Machine-learning estimates for materials that may not exist.

At the ML-DFT-r2SCAN level, the (112) surface plane of V4Cr3Ir (P4/mmm) shows a work function of 4.3 eV.
At the ML-DFT-r2SCAN level, Nb2IrGa (Pmmm) shows a bulk modulus of 212 GPa.
According to ML-r²SCAN+rVV10, BiSb2S5 (R-3m) has a formation energy of -0.2 eV/atom.
According to ML-r²SCAN+rVV10, the (301) surface of K4CaCdTe4 (I222) has an ionization potential of 4.1 eV.